Estimated by a model fitted to DFT

Task: estimate the surrogate r2SCAN+rVV10 result for a Cu2ZnSnSe4 (001) (I-4)/PrOCl (001) (P4/nmm) stack.
Answer: work of separation 0.46 J/m²

Q: What does surrogate r2SCAN+rVV10 give for an Au (100) (Fm-3m)/Mn3Ga (001) (I4/mmm) stack?
A: The work of separation is 3.4 J/m².

Task: estimate the surrogate r2SCAN+rVV10 result for a MoO2 (100) (P42/mnm)/Cu2MgSiS4 (010) (Pmn21) stack (remark: this method failed a lab check: work of separation).
Answer: work of separation 0.3 J/m²

Task: estimate the surrogate r2SCAN+rVV10 result for a RbTmS2 (10-11) (R-3m)/BaBr2 (101) (Pnma) stack.
Answer: work of separation 0.58 J/m²

Q: What does surrogate r2SCAN+rVV10 give for P-6m2 ZrTe(10-11) on P63/mmc Zr2InN(10-10)?
A: The work of separation is 1.34 J/m².

Q: What does surrogate r2SCAN+rVV10 give for an Os (0001) (P63/mmc)/InPO4 (010) (Cmcm) stack (remark: this method failed a lab check: work of separation)?
A: The work of separation is 1.24 J/m².

Q: What does surrogate r2SCAN+rVV10 give for Pnnm NiSb2(010) on Ibam SiS2(010) (remark: this method failed a lab check: work of separation)?
A: The work of separation is 0.23 J/m².

Q: What does surrogate r2SCAN+rVV10 give for a NiAs (10-11) (P63/mmc)/AlN (10-10) (P63mc) stack (remark: this method failed a lab check: work of separation)?
A: The work of separation is 1.85 J/m².

Task: estimate the surrogate r2SCAN+rVV10 result for a ZrIr3 (100) (Pm-3m)/SrSnO3 (010) (Pnma) stack (remark: this method failed a lab check: work of separation).
Answer: work of separation 3.51 J/m²

Q: What does surrogate r2SCAN+rVV10 give for a BaZrO3 (100) (Pm-3m)/Ba2MgWO6 (100) (Fm-3m) stack?
A: The work of separation is 2.7 J/m².

Task: estimate the surrogate r2SCAN+rVV10 result for an IrGe4 (0001) (P3121)/YB12 (111) (Fm-3m) stack.
Answer: work of separation 2.97 J/m²

Task: estimate the surrogate r2SCAN+rVV10 result for a CuMnAs (100) (P4/nmm)/Ru7B3 (0001) (P63mc) stack.
Answer: work of separation 4.07 J/m²